{"formula": "NaNd(N2O4)(SO3)·3H2O(001) slab", "sg": "P-1, triclinic", "case": "from the bulk band edges", "xc": "ML-r2SCAN+rVV10", "remark": "4f levels left out", "valence band maximum below the vacuum level [eV]": 7.3}
{"formula": "2L-TaOsSe4", "xc": "ML-r2SCAN+rVV10", "remark": "this method failed a lab check", "work of adhesion [J/m2]": 0.36}